# ML estimates for real and hypothetical materials

formula  space group  method  predicted energy gap [eV]
CaAlRhAu6  P4/m  ML-DFT (r2SCAN)  0.00
rhombohedral AuPd2Si4  R-3m  ML-DFT (r2SCAN)  0.00